Estimated by a model fitted to DFT

When arsenic interstitial migration in C (carbon) in Fd-3m, no. 227 (diamond-cubic, q = -1) is calculated with ML-HSE06, the migration barrier is 4.15 eV. When Hf on B's site next to Sb on B's site in cubic BAs in F-43m is calculated with surrogate HSE06 (remark: shallow levels aren't counted), the donor level (+1/0) above E_v is 1.78 eV. When interstitial Fe next to interstitial Li in α-quartz SiO2 in P3221 is calculated with ML-HSE06 (remark: shallow levels aren't counted), the triple donor level (+3/+2) above E_v is 0.77 eV. When Cu on La's site next to Ti on La's site in hexagonal La2O3 in P-3m1 is calculated with surrogate HSE06, the binding energy for Cu(La)^0 + Ti(La)^+1 → (Cu(La)–Ti(La))^+1 (energy cost of separating the pair) is 0.53 eV. When Li on Ga's site next to a vacancy of Ga in beta-Ga2O3 in C2/m is calculated with surrogate HSE06 (remark: shallow levels aren't counted), the transition level (-3/-4) above E_v is 2.63 eV. We ran surrogate HSE06 on Mn on Ga's site next to Sn on Ga's site in zinc-blende GaAs in F-43m and found that its binding energy for neutral defects (energy cost of separating the pair) is 1.32 eV. When a vanadium interstitial defect complexed with a copper interstitial defect in diamond cubic silicon in Fd-3m, no. 227 is calculated with ML-HSE06, the binding energy for Cu(i)^0 + vanadium(i)^0 → (Cu(i)–vanadium(i))^0 (energy cost of separating the pair) is 0.93 eV. We ran ML-predicted HSE06 on Al on C's site next to Te on Si's site in 4H-SiC in P63mc and found that its binding energy for Al(C)^0 + Te(Si)^+2 → (Al(C)–Te(Si))^+2 (energy cost of separating the pair) is 0.97 eV. We ran ML-estimated HSE06 on Y(Al)–As(N) in wurtzite aluminum nitride in P6_3mc, no. 186 and found that its binding energy for As(N)^+3 + Y(Al)^+1 → (As(N)–Y(Al))^+4 (energy cost of separating the pair) is 0.96 eV. When Ag on Ce's site next to N on O's site in ceria (CeO2) in Fm-3m is calculated with ML-estimated HSE06 (remark: shallow levels aren't counted), the transition level (-1/-3) below E_c is 1.22 eV. When Cd(Zn)–Ca(Zn) in cubic zinc sulphide is calculated with estimated HSE06 (remark: shallow levels aren't counted), the donor level (+1/0) above E_v is 0.15 eV. We ran ML-HSE06 on Al on Hf's site next to interstitial Cu in monoclinic HfO2 in P21/c (remark: shallow levels aren't counted) and found that its double donor level (+2/+1) below E_c is 4.88 eV.